According to ML-r2SCAN, the (001) facet of tetragonal BiHgO2I (P4mm) has a surface energy per unit area of 0.20 J/m^2.

At the ML-r2SCAN+rVV10 level, the (112) facet of tetragonal Fe2BiCuSb2 (I-42d) shows a surface energy per unit area of 0.77 J/m^2.

According to ML-r2SCAN, the (110) facet of cubic LiMnCuGa (F-43m) has a surface energy per unit area of 1.23 J/m^2.

According to ML-r2SCAN, the (001) facet of monoclinic ordered In0.5Al1.5Te3 (Pm) has a surface energy per unit area of 0.19 J/m^2.

According to ML-r2SCAN+rVV10, the (0001) facet of rhombohedral Rh3Ir2S2 (R-3m) has a surface energy per unit area of 1.06 J/m^2.

According to ML-r2SCAN, the (10-1) facet of monoclinic La2CoRu (P2_1/m) has a surface energy per unit area of 0.73 J/m^2.

At the ML-r2SCAN level, the (112) surface of BaLaMnSe3 (Cmcm) shows a surface energy per unit area of 0.45 J/m^2.

According to ML-r2SCAN, the (001) facet of tetragonal Li5CaMn2Sn2Pd3 (P4mm) has a surface energy per unit area of 0.62 J/m^2.